Output of a DFT surrogate for known or invented materials.

According to ML-hybrid DFT (HSE06), CrBaF4 (Pmn21) has a predicted band gap with SOC of 4.35 eV.